Estimates, from a fitted model

# ML-estimated volume modulus [gigapascals]; ML-estimated highest Raman-active frequency [THz]; ML-estimated room-temperature thermal conductivity [W/(cm K)]
Mg0.79Zn0.21SiN2: 186 29.5 0.10
YGeI5: 13.9 5.63 0.0053
Pd2Ho6O13: 165 20.2 0.024
NdO6: 34.7 38.6 0.014
GeH4I3N [#62]: 10.6 62.2 0.011
ZnBr3: 10.9 7.82 0.011
Co50N2: 186 10.5 0.57
Co8Ru: 189 8.00 0.57